Estimates for ideal, clean interfaces

[ML-r2SCAN+rVV10] PaAs(100)/Th(111) stack: work of separation = 2.08 J/m²
[ML-r2SCAN+rVV10] PdGe(101)/Yb(111) stack: work of separation = 2.67 J/m²
[ML-r2SCAN+rVV10] InSe(0001) (P6₃/mmc)/Ba₂ZnSb₂(110) stack: work of separation = 0.35 J/m²
[ML-r2SCAN+rVV10] Ta₂N(112̄1̄)/ThTe(111) stack: work of separation = 2.33 J/m²
[ML-r2SCAN+rVV10] Ag(111)/AlB₂(101̄1) stack: work of separation = 1.78 J/m²
[ML-r2SCAN+rVV10] Fd-3m LaRu2(110) on Fd-3m La2Zr2O7(110) (remark: this method failed a lab check: work of separation): work of separation = 1.32 J/m²
[ML-r2SCAN+rVV10] Fm-3m Cu(100) on P-3m1 Ta2C(01-11): work of separation = 3.46 J/m²
[ML-r2SCAN+rVV10] TbZn(100)/YPd₃(100) stack: work of separation = 3.81 J/m²
[ML-r2SCAN+rVV10] Mo₃Ge(110)/Hf₅Si₃(101̄0) stack: work of separation = 4.75 J/m²
[ML-r2SCAN+rVV10] P42/mnm SnO2(110) on Cmcm BaZnOS(110): work of separation = 2.1 J/m²
[ML-r2SCAN+rVV10] Fm-3m TaC(100) on I41/amd LuVO4(110) (remark: this method failed a lab check: work of separation): work of separation = 1.19 J/m²
[ML-r2SCAN+rVV10] Pm-3n W(100) on Pm-3n Cr3Si(100): work of separation = 5.35 J/m²
[ML-r2SCAN+rVV10] Fm-3m Co2FeSi(110) on I-42d CuAlS2(101) (remark: this method failed a lab check: work of separation): work of separation = 1.7 J/m²
[ML-r2SCAN+rVV10] hexagonal NbN(101̄2)/PbS(100) stack (remark: this method failed a lab check: work of separation): work of separation = 2.77 J/m²
[ML-r2SCAN+rVV10] Fdd2 Y3Ge5(001) on Fm-3m NaBr(110) (remark: this method failed a lab check: work of separation): work of separation = 0.31 J/m²
[ML-r2SCAN+rVV10] ZrSi(001)/Pd₅B₂(100) stack: work of separation = 3.5 J/m²